Machine-learning estimates, not calculations

ML-estimated r²SCAN+rVV10 run on P-3m1 PdTe2(0001) with a Fd-3m YNi2(110) overlayer finished: work of separation = 2.51 J/m²
ML-estimated r²SCAN+rVV10 run on P63/mmc Na3Sb(10-10) with a P63/mmc NbSe2(0001) overlayer (remark: this method failed a lab check: work of separation) finished: work of separation = 0.62 J/m²
ML-estimated r²SCAN+rVV10 run on P21/m HfS3(001) with a Pna21 ZnGeN2(010) overlayer finished: work of separation = 0.35 J/m²
ML-estimated r²SCAN+rVV10 run on interface between CuPd(110) and V-terminated V2AlC(0001) (remark: this method has passed no lab check, and failed one on pairs that react) finished: work of separation = 4.7 J/m²
ML-estimated r²SCAN+rVV10 run on Fm-3m LaS(100) with a P6322 Ni3N(11-21) overlayer finished: work of separation = 2.29 J/m²
ML-estimated r²SCAN+rVV10 run on Pm-3m ErMg(111) on P213 PtAl(111) finished: work of separation = 3.64 J/m²
ML-estimated r²SCAN+rVV10 run on Fm-3m CeO2(111) on P63/mmc BN(0001) finished: work of separation = 0.37 J/m²
ML-estimated r²SCAN+rVV10 run on Fm-3m Au(100) with a Pm-3m HfRu(111) overlayer finished: work of separation = 3.49 J/m²
ML-estimated r²SCAN+rVV10 run on P-3m1 MgO2H2(0001) with a Fm-3m HfN(100) overlayer (remark: this method failed a lab check: work of separation) finished: work of separation = 0.74 J/m²
ML-estimated r²SCAN+rVV10 run on I-4 ZnIn2Te4(001) with a Fm-3m PbS(110) overlayer finished: work of separation = 0.62 J/m²
ML-estimated r²SCAN+rVV10 run on I-4 Zr3Te(100) with a P4/mmm Ba2Nb5O9(001) overlayer finished: work of separation = 2.2 J/m²
ML-estimated r²SCAN+rVV10 run on I-42d AgInSe2(101) with a R-3m RbHoO2(0001) overlayer finished: work of separation = 0.39 J/m²
ML-estimated r²SCAN+rVV10 run on Pnnm InS(010) with a P-3m1 NiTe2(0001) overlayer (remark: this method failed a lab check: work of separation) finished: work of separation = 0.35 J/m²
ML-estimated r²SCAN+rVV10 run on I4/mcm Zr2Si(211) on I4/mmm Rb2HgO2(001) (remark: this method failed a lab check: work of separation) finished: work of separation = 0.33 J/m²
ML-estimated r²SCAN+rVV10 run on interface between TiAl(101) and diamond-type C(110) (remark: this method failed its lab check) finished: work of separation = 4.77 J/m²
ML-estimated r²SCAN+rVV10 run on I4/mmm In(110) with a P63/mmc Ti2GaN(0001) overlayer finished: work of separation = 3.03 J/m²